Within ML-DFT-r2SCAN, CaMg₅Ta₂O₂N₆ (P1) is found to have a static ε_r of 32.9.
CuYTe₂ (I-42d) was studied in ML-DFT-r2SCAN, where its static ε_r equals 11.4.
CsB4O6 (R-3) was studied in ML-r²SCAN and HSE06, where its static ε_r equals 4.86.
Within ML-r²SCANh, NiTiSnS3 (P21/m) is found to have a static ε_r of 44.9.
Within ML-DFT-r2SCAN, Cu₂InLuS₄ (I-4) is found to have a static ε_r of 10.4.
Within ML-r²SCAN+U, with HSE06's ε∞, NaSr3FeO6 (R-3c) is found to have a static ε_r of 13.9.
BaSnN₂ (Cmce) was studied in ML-DFT-r2SCAN, where its static ε_r equals 21.5.
Within ML-DFT-r2SCAN, RbLiPdF₆ (P312) is found to have a static ε_r of 4.95.
Cs2YF5 (Pnma) was studied in ML-DFT-r2SCAN, where its static ε_r equals 7.8.
Li3NbSe4 (Pna21) was studied in ML-r²SCAN and r²SCAN+rVV10, where its static ε_r equals 6.9.
Within ML-r²SCAN and r²SCAN+rVV10, Cs₂SiSe₄ (C2/m) is found to have a static ε_r of 6.7.
Within ML-DFT-r2SCAN, Ca₃TeO₆ (R-3) is found to have a static ε_r of 9.0.
Within ML-r²SCAN and r²SCAN+rVV10, K₃PS₄ (Pnma) is found to have a static ε_r of 7.1.
LiY(SeO4)2 (P63mc) was studied in ML-DFT-r2SCAN, where its static ε_r equals 6.9.
Within ML-DFT-r2SCAN, RbAgSe (I4/mmm) is found to have a static ε_r of 7.5.
Within ML-DFT-r2SCAN, RbLi₂TaSi₄O₁₂ (C2) is found to have a static ε_r of 7.7.